Estimates, from a fitted model

For each compound: ML-estimated resistivity [μΩ-cm]; ML-estimated elastic modulus [gigapascals]; ML-estimated bulk modulus [GPa]
Co₀.₉₅Rh₀.₃Ge = 124 200 166
Nd9In5Co4 = 132 59 57
Tm₅MgAg₃Ge₅ = 65 128 87
Mn₂FeAs₂ = 402 103 73
ScAg₂Sn = 28.3 84 87
Pr(Sb3Ni)4 = 88 118 86
LaB2Pt2N = 72 211 209
RhEu = 60 71 73
Mn₂.₉₉Ge₁.₀₁ = 182 150 66
Ti₂S₂P = 138 91 55
Ir₀.₇Pb₂.₃ (I4/mcm, no. 140) = 121 60 66
PdC₆ = 28.8 177 125
NdSi₄Mo (Cmmm, no. 65) = 86 215 124
EuCoPO = 182 132 87
Pr2AlSb5 = 86 79 62
Hf₄AlN₃ = 102 296 219
MnNbO₂ = 48.4 217 168
La₄ZnIrPb = 189 55 53
ZrSb = 114 140 95
Ta₃CoS₆ = 244 149 96
LiCu4Se3 = 152 46.2 57
GaCo2C = 53 211 205
Si₂Ir = 24.3 131 203
NdSi₂Ga₄Au = 49.0 104 90